| Compound | Functional | Valence offset (film less substrate) [eV] |
|---|---|---|
| hexagonal MoSe2(0001)/rhombohedral Sb2Te2Se(0001) heterostructure | ML-r2SCAN+rVV10 with HSE06 band edges | -0.55 |
| I4/mmm OsAl2(001) on Cmc21 BaMgF4(010), fit 2 | ML-r2SCAN+rVV10 with HSE06 band edges | 6.93 |
| rhombohedral Bi2Te2Se(0001)/cubic KZnF3(110) heterostructure | ML-r2SCAN+rVV10 with HSE06 band edges | 3.65 |
| P42/nmc ZrO2(101) on C2/m SrBi2O4(100) | ML-r2SCAN+rVV10 with HSE06 band edges | -1.12 |
| orthorhombic BaTiO3(100)/tetragonal ZnSnAs2(101) heterostructure | ML-r2SCAN+rVV10 with HSE06 band edges | -2.68 |
| tetragonal La2O2Te(102)/orthorhombic BaPdS2(010) heterostructure | ML-r2SCAN+rVV10 with HSE06 band edges | 0.59 |
| orthorhombic K2S3(100)/cubic InP(110) heterostructure | ML-r2SCAN+rVV10 with HSE06 band edges | -0.40 |
| P4/nmm LaCuOSe(100) on Pm-3m BaSnO3(110) | ML-r2SCAN+rVV10 with HSE06 band edges | 2.68 |
| cubic NbRuSb(110)/cubic PtP2(110) heterostructure | ML-r2SCAN+rVV10 with HSE06 band edges | 0.20 |
| cubic ScPdSb(110)/cubic Mg3P2(110) heterostructure | ML-r2SCAN+rVV10 with HSE06 band edges | 1.97 |
| P213 FeSi(110) on P63/mmc YSF(10-10), fit 3 | ML-r2SCAN+rVV10 with HSE06 band edges | 1.67 |
| P-3m1 BaMg2P2(10-11) on Pnma LaLuO3(001) | ML-r2SCAN+rVV10 with HSE06 band edges | 2.08 |